| compound | space group | system | theory | E_ads of CO (RPBE) [eV] |
|---|---|---|---|---|
| GaAg2 | R3m, rhombohedral | (11-20) facet | ML-RPBE | -0.11 |